Machine-learning estimates for real and hypothetical materials.

| Compound | Space group | Case | Theory | Remark | Result |
|---|---|---|---|---|---|
| amorphous 82SiO2·10ZrO2·8TiO2 | - | - | ML-r2SCAN+rVV10 | a learned potential made the glass | energy of formation -3.05 eV atom⁻¹ |
| TiNi on α-Ga2O3(11-20) | - | - | ML-r2SCAN with HSE06 band edges | this method failed a lab check | n-type barrier height 0.27 eV |
| Fm-3m NbC(100) on R-3c Al2O3(01-12) | - | - | ML-r2SCAN+rVV10 | this method failed a lab check | work of separation (WoS) 1.18 J/m2 |
| amorphous 55La2O3-27Na2O-18Sc2O3 (mol%) | - | - | ML-r2SCAN with HSE06's shift | a learned potential made the glass; this method failed a lab check | predicted Tauc gap 4.75 eV |
| monoclinic Sc4SeO5 | C2/m | Pt-for-Sc substitution (Pt(Sc)) | ML-r2SCAN with HSE06 band edges | further charges may be stable | transition level ε(0/-) measured from the VBM 0.92 eV |
| Im-3m Fe(110) on R-3c Ba3W2O9(01-12) | - | - | ML-r2SCAN+rVV10 | this method failed a lab check | work of separation (WoS) 1.00 J/m2 |
| a-HfSiO4 covered by AlFe, with 4.5 O/nm² at the interface | - | - | ML-r2SCAN | a learned potential made the glass; this method failed a lab check | metal gate effective work function 4.18 eV |
| (112)-oriented tetragonal LaScO3 surface | P42mc | - | ML-r2SCAN | - | oxygen adsorption energy calculated with the r²SCAN functional 1.28 eV |
| a-ZrO2 covered by crystalline Nb3WC4 | - | - | ML-r2SCAN | a learned potential made the glass | unrelaxed work of separation 1.68 J/m2 |
| orthorhombic Y12Cu3Te8Au | Amm2 | - | ML-HSE06 | - | predicted energy band gap 0.00 eV |
| monoclinic C19H16ClNO | P21 | - | ML-r2SCAN+rVV10 | - | me* 6.7 m_e |
| amorphous 50Nb2O5-44Ta2O5-6Sc2O3 (mol%) | - | - | ML-r2SCAN | a learned potential made the glass | static relative permittivity 20.8 |
| a-HfO2 covered by crystalline PtW | - | - | ML-r2SCAN | a learned potential made the glass | unrelaxed work of separation 2.89 J/m2 |
| (100)-oriented orthorhombic BiAlO3 surface | Pnma | - | ML-r2SCAN | - | surface energy σ 1.01 J/m2 |
| trigonal Pd7AuGe | P-3m1 | - | ML-r2SCAN | - | enthalpy of formation -0.18 eV atom⁻¹ |
| tetragonal KCdSb | P4/nmm | Cd-on-K antisite defect (Cd(K)), in the growth limit that most favours this defect | ML-r2SCAN+rVV10 with HSE06 band edges | further charges may be stable | defect formation energy at mid-gap 0.84 eV |